The following values are all machine-learning estimates of the named functional's results, rather than calculations or measurements. Some random noise has been added.

For reference, the ML-predicted HSE06 pair binding energy for Cd at a site normally held by Ge in the first coordination shell of Cl at an interstitial site in GeO2 (P42/mnm) (remark: all defects neutral) is 2.33 eV.
Within ML-predicted HSE06, the pair dissociation energy (energy needed to split the neutral pair into isolated neutral defects) for Ag substituting for Mo adjacent to the Bi-on-Mo substitution in monolayer MoSe2 comes to 1.21 eV.
The ML-predicted HSE06 data give the neutral-pair binding energy for Li at an interstitial site with the As_O substitutional defect as its nearest neighbour in GeO2 (P42/mnm) as 1.10 eV.
In the ML-predicted HSE06 description of the Ni_i defect captured by the V_O defect in orthorhombic Si2N2O, the pair binding strength (energy by which the neutral pair lies below its separate neutral constituents) is 3.6 eV.
